Estimates from a network trained on simulations (not calculations)

rhombohedral InPdCo$_3$Ti$_3$Ge$_4$ (0001) [R3m, #160] by ML-r2SCAN => r2SCAN E$_{ad}$(NH$_3$) -1.0 eV
monoclinic Ga$_3$ZnSr$_3$ (0 0 1) [C2/m, #12] by an ML model of the study of adsorption in HSE06+D4 (starting from r2SCAN's structures) => HSE06-D4 E$_{ad}$ of H -0.5 eV
monoclinic ZnIr (2 0 1) [C2/m, #12] by ML-r2SCAN => r2SCAN E$_{ad}$(NH$_3$) -1.0 eV
orthorhombic CuSe (1 0 0) [Cmcm, #63] by ML-RPBE => RPBE-calculated hydrogen adsorption energy ΔE_H* 0.2 eV
Ta2Co3B8Sb [C2], (11-1) surface by ML-RPBE => RPBE-calculated oxygen adsorption energy ΔE_O* -0.8 eV
monoclinic TaMnZn$_4$N$_6$ (0 1 0) [C2/m, #12] by ML-r2SCAN => Cl adsorption energy (r2SCAN) -0.8 eV
BeTeSe19Cl10 [P4/nbm], (100) surface by ML-RPBE => RPBE-calculated sulfur adsorption energy ΔE_S* 0.8 eV
hexagonal Ag$_2$Ge (11-21) [P-62m, #189] by ML-RPBE => RPBE-calculated carbon adsorption energy ΔE_C* 4.0 eV
L12 AlZr$_3$ (2 1 1) by an ML model of the study of adsorption in HSE06+D4 (starting from r2SCAN+rVV10's structures) => HSE06-D4 E$_{ad}$ of H -1.3 eV
triclinic Lu$_2$Ir$_6$C$_8$IBr$_2$ (0 0 1) [P-1, #2] by ML-RPBE => DFT-RPBE CO adsorption energy -0.3 eV
LiY3GeS7 [P63], (0001) surface by ML-RPBE => RPBE-calculated hydrogen adsorption energy ΔE_H* 0.6 eV
orthorhombic SnAu$_3$Ba$_2$ (1 1 1) [Fmmm, #69] by ML-r2SCAN => r2SCAN E$_{ad}$(CO) -0.7 eV
monoclinic OsNi$_{30}$Si$_9$ (2 1 1) [Cm, #8] by ML-RPBE => RPBE-calculated nitrogen adsorption energy ΔE_N* -0.4 eV
Ti2InSb3 [P-4m2], (001) surface by ML-r2SCAN => r2SCAN E$_{ad}$(OH) -0.3 eV
orthorhombic Ni$_2$Zn (1 0 1) [Immm, #71] by ML-RPBE => DFT-RPBE OH adsorption energy 0.1 eV
rhombohedral In$_5$LiNa$_2$K$_2$O$_{10}$ (0001) [R-3m, #166] by ML-r2SCAN => C adsorption energy (r2SCAN) 4.3 eV
cubic MnFe$_2$Si (1 1 0) [Fm-3m, #225] by ML-RPBE => RPBE-calculated hydrogen adsorption energy ΔE_H* -0.8 eV
rhombohedral ZnTi$_2$C (10-11) [R-3m, #166] by ML-RPBE => RPBE-calculated carbon adsorption energy ΔE_C* 1.7 eV
tetragonal Ga$_2$SbP (1 0 0) [I-42d, #122] by an ML model of the study of adsorption in HSE06+D4 (starting from r2SCAN+rVV10's structures) => HSE06-D4 E$_{ad}$ of O 0.3 eV
tetragonal V$_8$Mn (1 1 0) [I4/mmm, #139] by ML-RPBE => RPBE-calculated oxygen adsorption energy ΔE_O* -2.4 eV
rhombohedral Al$_4$RhCoFe$_2$ (01-12) [R-3m, #166] by an ML model of the study of adsorption in HSE06 (starting from r2SCAN+rVV10's structures) => DFT-HSE06 adsorption energy of atomic oxygen -0.8 eV
orthorhombic Zn$_5$Ti (0 0 1) [Cmmm, #65] by an ML model of the study of adsorption in HSE06 (starting from r2SCAN's structures) => E$_{ads}$ of OH (HSE06) -0.9 eV
orthorhombic Ni$_2$Co$_2$N (1 1 2) [Pmma, #51] by an ML model of the study of adsorption in HSE06 (starting from r2SCAN's structures) => DFT-HSE06 adsorption energy of atomic hydrogen -0.9 eV
BaAg4Sc2 [Cmmm], (041) surface by ML-RPBE => DFT-RPBE OH adsorption energy -1.9 eV